Surrogate-model predictions

crystal, theory, remark, ideal work of separation [J m⁻²]
P-6m2 WN(10-12) on Pm-3m TbMg(100), ML-predicted r2SCAN+rVV10, -, 3.51
TiAl3-type NbGa3(001)/rhombohedral RbTbSe2(10-14) junction, ML-predicted r2SCAN+rVV10, this method failed a lab check: work of separation, 0.78
Pnma Ni2Ge(001) on Imm2 SrSi6N8(010), ML-predicted r2SCAN+rVV10, this method failed a lab check: work of separation, 2.68
hexagonal YSi2(10-10)/orthorhombic CaZrO3(001) junction, ML-predicted r2SCAN+rVV10, this method failed a lab check: work of separation, 1.07